Estimated by a model fitted to DFT

monoclinic gallium(III) oxide, substitutional P impurity at the O site paired with a substitutional Zn impurity at the Ga site by surrogate hybrid DFT (HSE06) (remark: shallow levels aren't counted) -> transition level below conduction band (+2/0) 1.82 eV
ordered Hf0.5Zr0.5O2 in Pc, no. 7, substitutional C impurity at the Hf site paired with a substitutional Zn impurity at the Hf site, an ordered alloy by ML-estimated hybrid DFT (HSE06) -> binding energy (positive if they attract) (Fermi level at the conduction band's bottom) -0.65 eV
monoclinic zirconium dioxide, substitutional As impurity at the O site paired with a substitutional N impurity at the O site by ML-hybrid DFT (HSE06) -> binding energy (positive if they attract) (As_O(+3) + N_O(-1) → As_O–N_O(+2)) 2.45 eV
polar orthorhombic hafnia in Pca2_1, no. 29, Mn in an interstitial position paired with the O self-interstitial by estimated hybrid DFT (HSE06) -> binding energy (positive if they attract) (between neutral defects) 3.03 eV
tetragonal rutile tin dioxide, substitutional Ca impurity at the Sn site paired with N in an interstitial position by ML-hybrid DFT (HSE06) -> binding energy (positive if they attract) (Ca_Sn(-1) + N_i(+2) → Ca_Sn–N_i(+1)) 2.87 eV
α-quartz silica, interstitial H (H_i) diffusion, +1 charge state by ML-estimated hybrid DFT (HSE06) -> migration barrier 0.5 eV
MgO (magnesium oxide), substitutional Ni impurity at the Mg site paired with Cr in an interstitial position by estimated hybrid DFT (HSE06) (remark: shallow levels aren't counted) -> transition level above valence band (0/-1) 5.33 eV
GaN (gallium nitride), substitutional C impurity at the Ga site paired with a substitutional Y impurity at the Ga site by ML-predicted hybrid DFT (HSE06) -> binding energy (positive if they attract) (between neutral defects) 0.75 eV
4H-silicon carbide, substitutional Se impurity at the Si site paired with K in an interstitial position by ML-predicted hybrid DFT (HSE06) -> binding energy (positive if they attract) (between neutral defects) 0.7 eV
Si (silicon), substitutional Pd dopant paired with a substitutional Sn dopant by estimated hybrid DFT (HSE06) -> binding energy (positive if they attract) (Pd_Si(+1) + Sn_Si(0) → Pd_Si–Sn_Si(+1)) 0.24 eV
α-quartz germania in P3_121, no. 152, substitutional S impurity at the O site paired with a substitutional Si impurity at the Ge site by ML-estimated hybrid DFT (HSE06) -> binding energy (positive if they attract) (S_O(+2) + Si_Ge(0) → S_O–Si_Ge(+2)) -0.17 eV
AlAs in F-43m, Co migration by the interstitial mechanism, zinc-blende, charge +1 by ML-estimated hybrid DFT (HSE06) -> migration barrier 0.63 eV